Machine-learning estimates, not calculations

Calculations on a defect pair of substitutional Lu on the Hf site and the Na interstitial (Lu<sub>Hf</sub>–Na<sub>i</sub>) in baddeleyite-type HfO<sub>2</sub> with ML-estimated hybrid DFT (HSE06) (remark: shallow levels aren't counted) yield a transition level ε(-1/-2) measured from the VBM of 5.67 eV.